Approximate values from a learned model for real and hypothetical materials.

When V$_{2}$MoO$_{8}$(010) (Cmm2) contacted by Ta$_{4}$N$_{5}$(001) (I4/m) is calculated with ML-r2SCAN+rVV10 with HSE06 band edges (remark: this method failed a lab check), the Schottky barrier height for holes is 1.99 eV.
We ran ML-r2SCAN+rVV10 with HSE06 band edges on Pnma Ir2Si(010) on P-43m Cu3VSe4(100) (remark: this method failed a lab check) and found that its Schottky barrier height for holes is 0.94 eV.
When ZnS(110) (F$\bar{4}$3m) contacted by Ti$_{3}$AlC(100) (Pm$\bar{3}$m) is calculated with ML-r2SCAN+rVV10 with HSE06 band edges (remark: this method failed a lab check), the Schottky barrier height for holes is 2.45 eV.
When Pm-3m ScRh3(100) on P-4m2 Al2AsP(100) [zincblende (110)], fit 2 is calculated with ML-r2SCAN+rVV10 with HSE06 band edges (remark: this method failed a lab check), the Schottky barrier height for holes is 1.22 eV.
We ran ML-r2SCAN+rVV10 with HSE06 band edges on Bi$_{2}$Se$_{3}$(0001) (R$\bar{3}$m) contacted by TiSi$_{2}$(021) (Cmcm) (remark: this method failed a lab check) and found that its Schottky barrier height for holes is 1.02 eV.
We ran ML-r2SCAN+rVV10 with HSE06 band edges on La$_{2}$O$_{3}$(0001) (P$\bar{3}$m1) contacted by Nb$_{4}$O$_{5}$(101) (P4$_{2}$/nmc) (remark: this method failed a lab check) and found that its Schottky barrier height for holes is 3.74 eV.
When SrTiN$_{2}$(001) (P4/nmm) contacted by CuMnAs(110) (P4/nmm) is calculated with ML-r2SCAN+rVV10 with HSE06 band edges (remark: this method failed a lab check), the Schottky barrier height for holes is 1.49 eV.
When ZnSiO$_{3}$(110) (C2/c) contacted by PdCu$_{3}$(111) (Pm$\bar{3}$m) is calculated with ML-r2SCAN+rVV10 with HSE06 band edges (remark: this method failed a lab check), the Schottky barrier height for holes is 3.51 eV.
When Li$_{2}$Te(110) (Fm$\bar{3}$m) contacted by W(110) (Im$\bar{3}$m) is calculated with ML-r2SCAN+rVV10 with HSE06 band edges (remark: this method failed a lab check), the Schottky barrier height for holes is 2.24 eV.
When Mg$_{2}$Si(111) (Fm$\bar{3}$m) contacted by TiN(100) (Fm$\bar{3}$m) is calculated with ML-r2SCAN+rVV10 with HSE06 band edges (remark: this method failed a lab check), the Schottky barrier height for holes is 0.40 eV.
When Ca$_{5}$P$_{3}$O$_{12}$F(0001) (P6$_{3}$/m) contacted by Ti$_{5}$Al$_{2}$C$_{3}$(0001) (R$\bar{3}$m) is calculated with ML-r2SCAN+rVV10 with HSE06 band edges (remark: this method failed a lab check), the Schottky barrier height for holes is 5.29 eV.
We ran ML-r2SCAN+rVV10 with HSE06 band edges on I-4 Ti3Ge(110) on Cmce Ta3I7(001) (remark: this method failed a lab check) and found that its Schottky barrier height for holes is 0.78 eV.